A fitted model's guesses for materials that may not exist.

At the ML-DFT (r2SCAN) level, AgMnPSe3 (P4_322, no. 95) shows an elastic constant (C13) of 32 GPa. According to ML-r²SCAN and HSE06, Bi3CoGaS7 (P63) has an elastic constant (C13) of 26 GPa.